Estimates from a network trained on simulations for known or invented materials (not simulated directly)

PdCu3/6H-SiC(0001) Schottky contact; ML-r2SCAN with HSE06 band edges (remark: this method failed a lab check); n-type SBH: 1.41 eV
YIn3 on diamond(110); ML-r2SCAN with HSE06 band edges (remark: this method failed a lab check); n-type SBH: 4.14 eV
ZrH on AlGaN2(0001); ML-r2SCAN with HSE06 band edges (remark: this method failed a lab check); n-type SBH: 1.03 eV
ZrNi2Si2/H-terminated diamond(110) Schottky contact; ML-r2SCAN with HSE06 band edges (remark: this method failed a lab check); n-type SBH: 4.91 eV
Pd2B/3C-SiC(110) Schottky contact; ML-r2SCAN with HSE06 band edges (remark: this method failed a lab check); n-type SBH: 0.52 eV
PdAs2/F-terminated diamond(111) Schottky contact; ML-r2SCAN with HSE06 band edges (remark: this method failed a lab check); n-type SBH: 1.23 eV
Sr/diamond(110) Schottky contact; ML-r2SCAN with HSE06 band edges (remark: this method failed a lab check); n-type SBH: 3.87 eV
NbNi3/4H-SiC(000-1) Schottky contact; ML-r2SCAN with HSE06 band edges (remark: this method failed a lab check); n-type SBH: 1.34 eV
SrGe/InGaP2(110) Schottky contact; ML-r2SCAN with HSE06 band edges (remark: this method failed a lab check); n-type SBH: 0.66 eV
LaS/diamond(100) Schottky contact; ML-r2SCAN with HSE06 band edges (remark: this method failed a lab check); n-type SBH: 4.28 eV
CoSn2/In2AsP(001) Schottky contact; ML-r2SCAN with HSE06 band edges (remark: this method failed a lab check); n-type SBH: 0.00 eV
HfMo2/Ge(110) Schottky contact; ML-r2SCAN with HSE06 band edges (remark: this method failed a lab check); n-type SBH: 0.49 eV
YSn3/GaN(000-1) Schottky contact; ML-r2SCAN with HSE06 band edges (remark: this method failed a lab check); n-type SBH: 0.49 eV
IrGe/Ge(100) Schottky contact; ML-r2SCAN with HSE06 band edges (remark: this method failed a lab check); n-type SBH: 0.69 eV
Zr5Si3/SiGe(100) Schottky contact; ML-r2SCAN with HSE06 band edges (remark: this method failed a lab check); n-type SBH: 0.50 eV
ZrRu/AlGaAs2(110) Schottky contact; ML-r2SCAN with HSE06 band edges (remark: this method failed a lab check); n-type SBH: 0.72 eV
MoN/CdS(000-1) Schottky contact; ML-r2SCAN with HSE06 band edges (remark: this method failed a lab check); n-type SBH: 0.55 eV
LaRu2 on AlN(000-1); ML-r2SCAN with HSE06 band edges (remark: this method failed a lab check); n-type SBH: 2.92 eV
Ta2B/Si(100) Schottky contact, with Cl segregation; ML-r2SCAN with HSE06 band edges (remark: this method failed a lab check); n-type SBH: 0.38 eV
Ti2N/GaN(10-10) Schottky contact; ML-r2SCAN with HSE06 band edges (remark: this method failed a lab check); n-type SBH: 0.77 eV
TiGa3 on AlGaSb2(110); ML-r2SCAN with HSE06 band edges (remark: this method failed a lab check); n-type SBH: 0.46 eV
ErGa2/H-terminated diamond(111) Schottky contact; ML-r2SCAN with HSE06 band edges (remark: this method failed a lab check; 4f levels left out); n-type SBH: 4.36 eV
Be5Au/AlGaAs2(001) Schottky contact; ML-r2SCAN with HSE06 band edges (remark: this method failed a lab check); n-type SBH: 0.94 eV
PtPb4/Si(110) Schottky contact, with Al segregation; ML-r2SCAN with HSE06 band edges (remark: this method failed a lab check); n-type SBH: 0.67 eV